Machine-learning estimates, not calculations

{"formula": "Ba3MgNb2O9(10-12) [P-3m1] grown on CdS(110) [F-43m]", "xc": "surrogate r²SCAN+rVV10", "interface separation energy [J m-2]": 0.81}
{"formula": "TaSi2(0001) [P6422] grown on SnO2(100) [P42/mnm]", "xc": "surrogate r²SCAN+rVV10", "remark": "this method failed a lab check: work of separation", "interface separation energy [J m-2]": 2.51}
{"formula": "Pm(0001) [P63/mmc] grown on YSi(010) [Cmcm]", "xc": "surrogate r²SCAN+rVV10", "interface separation energy [J m-2]": 1.75}
{"formula": "Pm-3m BaZrO3(100) on F-43m TiCoSb(110)", "xc": "surrogate r²SCAN+rVV10", "interface separation energy [J m-2]": 1.68}
{"formula": "IrSi(010) [Pnma] grown on VIr3(110) [Pm-3m]", "xc": "surrogate r²SCAN+rVV10", "interface separation energy [J m-2]": 4.44}
{"formula": "Ga(100) [Cmce] grown on GeSe(100) [Pnma]", "xc": "surrogate r²SCAN+rVV10", "remark": "this method failed a lab check: work of separation", "interface separation energy [J m-2]": 0.62}
{"formula": "Pm-3m Ni3Si(100) on Pn-3m Ag2O(110)", "xc": "surrogate r²SCAN+rVV10", "remark": "this method failed a lab check: work of separation", "interface separation energy [J m-2]": 2.97}
{"formula": "Pb(111) coating on fluorite-structured CdF2(111)", "xc": "surrogate r²SCAN+rVV10", "remark": "this method failed a lab check: a work of adhesion's change between two substrates", "work of interfacial separation per unit area [J m-2]": 0.57}
{"formula": "SiTe2(0001) [P-3m1] grown on CuBSe2(110) [I-42d]", "xc": "surrogate r²SCAN+rVV10", "remark": "this method failed a lab check: work of separation", "interface separation energy [J m-2]": 0.24}
{"formula": "TaN(10-10) [P-6m2] grown on Be(0001) [P63/mmc]", "xc": "surrogate r²SCAN+rVV10", "interface separation energy [J m-2]": 1.75}
{"formula": "Pmn21 Cu2MgSiSe4(010) on I4/mmm Dy2O2Te(101)", "xc": "surrogate r²SCAN+rVV10", "interface separation energy [J m-2]": 0.64}
{"formula": "SrRuO3(010) [Pnma] grown on ScAl3(100) [Pm-3m]", "xc": "surrogate r²SCAN+rVV10", "interface separation energy [J m-2]": 4.98}
{"formula": "LaNbO4(110) [C2/c] grown on CaMg2As2(10-11) [P-3m1]", "xc": "surrogate r²SCAN+rVV10", "interface separation energy [J m-2]": 0.83}
{"formula": "NiS(10-11) [R3m] grown on Ru7B3(10-10) [P63mc]", "xc": "surrogate r²SCAN+rVV10", "interface separation energy [J m-2]": 2.88}
{"formula": "HoTl(100) [Pm-3m] grown on YSi2(101) [I41/amd]", "xc": "surrogate r²SCAN+rVV10", "interface separation energy [J m-2]": 2.66}
{"formula": "Pnma Ni2Si(100) on Fm-3m Pd(110)", "xc": "surrogate r²SCAN+rVV10", "interface separation energy [J m-2]": 4.25}